Machine-learning estimates, not calculations

{"formula": "tetragonal Y2BiO2 (101) on a tetragonal TiGa3 (112) substrate", "xc": "ML-predicted r²SCAN+rVV10", "W_sep [J m⁻²]": 1.32}
{"formula": "P63/mmc TiSe(10-10) on Pm-3n Nb3Sn(100)", "xc": "ML-predicted r²SCAN+rVV10", "W_sep [J m⁻²]": 2.25}
{"formula": "Pnma SnSe(100) on P-421m BaS3(100)", "xc": "ML-predicted r²SCAN+rVV10", "W_sep [J m⁻²]": 0.39}
{"formula": "Ba (110)/VC (001)", "xc": "ML-predicted r²SCAN+rVV10", "remark": "this method has passed no lab check, and failed one on pairs that react", "W_sep [J m⁻²]": 1.61}